Formula, Symmetry, Theory, Remark, Result
SrCaSn(100) covered by V₂O₅(001), -, ML-r2SCAN+rVV10, this method failed a lab check, work of separation (WoS) 2.61 J m-2
Zn2TiO4, P1, ML-r²SCAN, -, optical dielectric constant 4.62